At the ML-r²SCAN+U level, orthorhombic CaCuO₃ in No. 18 shows a G of 49 GPa.
At the ML-r²SCAN level, monoclinic Na₂PaF₇ in No. 15 shows a G of 22 GPa.
At the ML-GGA-PBEsol level, tetragonal BaCo₂B₂N in No. 139 shows a G of 67 GPa.
At the ML-r²SCAN level, monoclinic NaAgTa₂Si₄O₁₄ in No. 4 shows a G of 55 GPa.
According to ML-r²SCAN+rVV10, triclinic Sr₃Ru(H₂SeO₃)₈·4H₂O in No. 1 has a G of 14 GPa.
At the ML-r²SCAN+rVV10 level, rhombohedral BiCuP₂Se₆ in No. 148 shows a G of 13 GPa.
At the ML-r²SCAN+rVV10 level, monoclinic C₁₆H₁₆N₂ in No. 14 shows a G of 5 GPa.
At the ML-r²SCAN level, Ba2Sc2Sn2O in I4/mmm shows a G of 29 GPa.